Rough figures, taken from calculations and perturbed at random

## beta-Si3N4 (P63/m), Si on N's site next to Ti on Si's site
approximate DFT-HSE06 results
binding energy of the complex (positive if bound) for Si<sub>N</sub> (q = +1) + Ti<sub>Si</sub> (q = -1) -> (Si<sub>N</sub>-Ti<sub>Si</sub>) (q = 0): 1.72 eV

## ferroelectric orthorhombic hafnia, pair made of a Ti atom occupying a Hf lattice site and interstitial O
approximate DFT-HSE06 results
binding energy of the complex (positive if bound) for neutral pair from neutral constituents: 0.38 eV

## diamond cubic Si (Fd-3m), Ge on Si's site next to S on Si's site
approximate DFT-HSE06 results
binding energy of the complex (positive if bound) for Ge<sub>Si</sub> (q = 0) + S<sub>Si</sub> (q = 0) -> (Ge<sub>Si</sub>-S<sub>Si</sub>) (q = 0): -0.17 eV

## zinc-blende indium phosphide, pair made of a Si atom occupying an In lattice site and a P-site vacancy
approximate DFT-HSE06 results
binding energy of the complex (positive if bound) for neutral pair from neutral constituents: 0.59 eV

## monoclinic gallium(III) oxide, pair made of a Fe atom occupying a Ga lattice site and a Si atom occupying a Ga lattice site
approximate DFT-HSE06 results
binding energy of the complex (positive if bound) for Fe<sub>Ga</sub> (q = -1) + Si<sub>Ga</sub> (q = +1) -> (Fe<sub>Ga</sub>-Si<sub>Ga</sub>) (q = 0): 0.37 eV

## wurtzite GaN (P63mc), Li on Ga's site next to interstitial H
approximate DFT-HSE06 results
binding energy of the complex (positive if bound) for neutral pair from neutral constituents: 4.41 eV

## 4H-silicon carbide, pair made of a B atom occupying a Si lattice site and a Si-site vacancy
approximate DFT-HSE06 results
remark: B_Si–v_Si can rearrange into a lower defect; v_Si can rearrange into a lower defect
binding energy of the complex (positive if bound) for B<sub>Si</sub> (q = -1) + V<sub>Si</sub> (q = 0) -> (B<sub>Si</sub>-V<sub>Si</sub>) (q = -1): -0.2 eV

## monoclinic zirconium dioxide, pair made of H at an interstitial site and H at an interstitial site
approximate DFT-HSE06 results
binding energy of the complex (positive if bound) for H<sub>i</sub> (q = -1) + H<sub>i</sub> (q = -1) -> (H<sub>i</sub>-H<sub>i</sub>) (q = -2): -0.33 eV